| Crystal | Functional | Result |
|---|---|---|
| CuBS₂ (101)/In₆WO₁₂ (0001) heterojunction | ML-r2SCAN+rVV10 with HSE06 band edges | ΔEv (CuBS₂ relative to In₆WO₁₂) 2.56 eV |
| LaSeF (0001)/CuGaS₂ (101) heterojunction, fit 2 | ML-r2SCAN+rVV10 with HSE06 band edges | ΔEv (LaSeF relative to CuGaS₂) 0.01 eV |
| ZnPdF₆ (01-12)/La₂O₂Se (0001) heterojunction | ML-r2SCAN+rVV10 with HSE06 band edges | ΔEv (ZnPdF₆ relative to La₂O₂Se) -3.18 eV |
| ZnTe (110)/rhombohedral Al₂O₃ (01-12) heterojunction | ML-r2SCAN+rVV10 with HSE06 band edges | ΔEv (ZnTe relative to Al₂O₃) 3.35 eV |
| Sr₃Ti₂O₇ (001)/La₂O₂Te (101) heterojunction | ML-r2SCAN+rVV10 with HSE06 band edges | ΔEv (Sr₃Ti₂O₇ relative to La₂O₂Te) -2.03 eV |
| Cmc21 Sr2Nb2O7(010) on Pm-3m BaZrO3(100) | ML-r2SCAN+rVV10 with HSE06 band edges | ΔEv (Sr₂Nb₂O₇ relative to BaZrO₃) -1.15 eV |
| LaSeF (10-10)/AlAs (100) heterojunction, fit 2 | ML-r2SCAN+rVV10 with HSE06 band edges | ΔEv (LaSeF relative to AlAs) -1.16 eV |
| Ga₂AsP (112) [zincblende (110)]/SrMg₂As₂ (0001) heterojunction | ML-r2SCAN+rVV10 with HSE06 band edges | ΔEv (Ga₂AsP relative to SrMg₂As₂) 0.16 eV |
| SrZnF₄ (001)/MgSe₂ (100) heterojunction | ML-r2SCAN+rVV10 with HSE06 band edges | ΔEv (SrZnF₄ relative to MgSe₂) -4.83 eV |
| RbCl (100)/ZrSiO₄ (110) heterojunction | ML-r2SCAN+rVV10 with HSE06 band edges | ΔEv (RbCl relative to ZrSiO₄) 0.93 eV |
| K₃OI (100)/hexagonal BN (0001) heterojunction | ML-r2SCAN+rVV10 with HSE06 band edges | ΔEv (K₃OI relative to BN) 2.82 eV |
| LaOBr (001)/Ca₂Nb₂O₇ (110) heterojunction | ML-r2SCAN+rVV10 with HSE06 band edges | ΔEv (LaOBr relative to Ca₂Nb₂O₇) -2.02 eV |